Machine-learning estimates, not calculations

## film of Pd(001) on AlN(101̄0)
ML-predicted r²SCAN+rVV10 results
remark: this method failed its lab check
work of separation: 2.84 J/m²

## cubic CdSe(110)/tetragonal CuGaSe₂(101)
ML-predicted r²SCAN+rVV10 results
work of separation: 0.6 J/m²

## hexagonal YCo₅(112̄1)/hexagonal BaAgP(101̄0)
ML-predicted r²SCAN+rVV10 results
remark: this method failed a lab check: work of separation
work of separation: 1.72 J/m²

## Pnma PbBr2(001) on F-43m InP(111)B
ML-predicted r²SCAN+rVV10 results
work of separation: 0.37 J/m²

## tetragonal TiAl₃(001)/triclinic CaGe₂O₅(010)
ML-predicted r²SCAN+rVV10 results
remark: this method failed a lab check: work of separation
work of separation: 1.04 J/m²

## cubic HgF₂(110)/cubic NaCl(110)
ML-predicted r²SCAN+rVV10 results
work of separation: 0.92 J/m²

## cubic HoTl(111)/cubic PrPt₂(111)
ML-predicted r²SCAN+rVV10 results
work of separation: 3.46 J/m²

## tetragonal Zr₅Te₄(100)/cubic CsPbCl₃(110)
ML-predicted r²SCAN+rVV10 results
remark: this method failed a lab check: work of separation
work of separation: 0.49 J/m²

## orthorhombic RuSb₂(101)/cubic TmN(100)
ML-predicted r²SCAN+rVV10 results
work of separation: 1.48 J/m²

## cubic TbN(100)/hexagonal CdBr₂(0001)
ML-predicted r²SCAN+rVV10 results
work of separation: 0.42 J/m²

## orthorhombic FeAl₆(100)/cubic TiTc(110)
ML-predicted r²SCAN+rVV10 results
work of separation: 3.81 J/m²

## Im-3m Mo(111) on P63/mmc AuSn(10-10)
ML-predicted r²SCAN+rVV10 results
work of separation: 3.01 J/m²